Surrogate-model predictions

{"compound": "4H-SiC", "system": "arsenic substituting for silicon paired with lutetium in place of one silicon atom", "method": "estimated HSE06", "fixed-charge binding energy for As_Si(+1) + Lu_Si(-1) → As_Si–Lu_Si(0) [eV]": 0.45}
{"compound": "monoclinic HfO2", "system": "single Sc atom replacing Hf in the first coordination shell of substitutional Si on the Hf site", "method": "surrogate HSE06", "binding energy of the pair in charge state +2 [eV]": 0.48}
{"compound": "ZrO2", "space_group": "P42/nmc", "system": "diffusing Cr interstitials carrying total charge +1, tetragonal", "method": "ML-r2SCAN", "long-range migration barrier [eV]": 2.04}